1. a-AsSbSeS (atomic ratio As:Sb:Se:S = 13:4:48:35): an ML model of a learned potential ρ 3.55 g cm⁻³
2. K8Rb3Y3SnH24 (I-42m, no. 121): ML-r²SCAN estimated band-gap energy 3.07 eV
3. amorphous Ti48Hf34Y18 oxide: ML-r2SCAN+rVV10 (remark: a learned potential made the glass) formation energy per atom (E_form) -3.58 eV per atom
4. crystalline ScPdN2 in contact with amorphous ZrO2: ML-r²SCAN (remark: a learned potential made the glass; this method failed a lab check) EWF 4.05 eV
5. InAsP (P content 68.75%)/In0.625Al0.25Ga0.125P interface on a (001) Si0.25Ge0.75 substrate: ML-HSE06 + SOC (remark: this method failed a lab check) CBM of In0.625Al0.25Ga0.125P relative to InAs0.3125P0.6875 0.53 eV
6. Al0.1875Ga0.8125Sb/In0.6875Al0.125Ga0.1875As0.1875P0.8125 on GaSb(001): ML-HSE06 + SOC (remark: this method failed a lab check) CBM of In0.6875Al0.125Ga0.1875As0.1875P0.8125 relative to Al0.1875Ga0.8125Sb -0.54 eV
7. AlMn3 (P21/m), (001) surface: ML-r²SCAN E_surf 1.61 J m-2
8. amorphous Ir64Si28Ta8 oxynitride with 33% N: ML-r2SCAN+rVV10 (remark: a learned potential made the glass) E 115 GPa
9. film of amorphous Ti0.7Hf0.3O1.71N0.19 on GaN: ML-r2SCAN with hybrid band edges (remark: a learned potential made the glass; this method failed a lab check) CBM of Ti0.7Hf0.3O1.71N0.19 relative to GaN 0.59 eV
10. LiMn3CrPbO7 (Pm-3m, no. 221), interchange of one Pb atom and one Cr atom, charge: 0: ML-r²SCAN formation energy of a close antisite pair 2.64 eV
11. LiV4O10 (Pm, no. 6), H in an interstitial position, at the defect's most favorable μ limit: ML-r2SCAN with HSE06 band edges (remark: further charges may be stable) formation energy with the Fermi level at midgap -0.30 eV
12. C8F18Cl4O6 (P21/c): ML-r2SCAN+rVV10 conduction-band effective mass 21.3 m_0
13. β-AlGaO3/β-Al0.75In0.25GaO3 interface on a (001) β-Al1.5In0.5O3 substrate: an ML model of a dielectric-dependent hybrid + SOC (remark: this method failed a lab check) VBM of β-AlGaO3 relative to β-Al0.75In0.25GaO3 -0.07 eV
14. (001)-oriented Na3CdSbSe4 surface (P2_1/c, no. 14): ML-r²SCAN E_surf 0.24 J m-2
15. Os3Al in contact with amorphous ZrO2: ML-r²SCAN (remark: a learned potential made the glass) W_sep (unrelaxed) 2.68 J m-2
16. CuCd2AlSe4 (I-42m), Cu and Cd on each other's sites, charge: 0: ML-r²SCAN formation energy of a close antisite pair 0.25 eV